- In2PtY (P4/nmm): ML-r2SCAN plasma energy 4.71 eV
- Cu2Tl (Cm): ML-r²SCAN, from the Fermi surface average plasma frequency 5.71 eV
- AgAuCu7Fe2Sn (C2/m): ML-r2SCAN plasma energy 4.85 eV
- I2TeY2 (R-3m): ML-r²SCAN+rVV10, from the Fermi surface average plasma frequency 3.11 eV
- AuIn2La8 (C2/m): ML-r2SCAN plasma energy 2.17 eV
- Mg6Ni16P6Pd8Zn3 (Cm): ML-r2SCAN plasma energy 2.93 eV
- AsRh2Sn (P21/m): ML-r2SCAN plasma energy 3.52 eV
- GaGeIr6 (Fm-3m): ML-r2SCAN plasma energy 4.72 eV
- AlAuBiPd (C2/m): ML-r2SCAN plasma energy 5.30 eV
- NiOSiSr (P4/nmm): ML-r2SCAN plasma energy 3.78 eV
- Au3Ag (Imma): ML-r2SCAN plasma energy 8.12 eV
- HoTi2Mn3FeSi6 (I4mm): an ML model of the bands' velocities (r²SCAN, with PBEsol's spin-orbit correction) r2SCAN plasma frequency 1.79 eV
- Hf2PdV (P4/mmm): ML-r²SCAN, from the Fermi surface average plasma frequency 3.02 eV
- IrPd4Sc5 (P4/mmm): ML-r2SCAN plasma energy 5.62 eV
- As3Co4Fe3Ir2 (R3m): ML-r2SCAN r2SCAN plasma frequency 3.84 eV
- Sb2ZnZr6 (P-62m): ML-r2SCAN plasma energy 2.56 eV
- CaNiIn6 (Fmmm): ML-r2SCAN plasma energy 5.02 eV
- lanthanum aluminum germanide (LaAlGe) (P63/mmc): ML-r2SCAN plasma energy 2.55 eV
- MoSc3V2 (Cmmm): ML-r2SCAN plasma energy 2.14 eV
- As2KPt2 (P4mm): ML-r2SCAN plasma energy 4.23 eV
- GaIr4Sc3 (R-3m): ML-r2SCAN plasma energy 1.30 eV
- InPdZr (P63/mmc): ML-r2SCAN plasma energy 4.60 eV
- CoSnY (R3m): ML-r²SCAN+rVV10 plasma energy 1.54 eV
- RhRu3Ti4 (Pmmm): ML-r2SCAN plasma energy 4.32 eV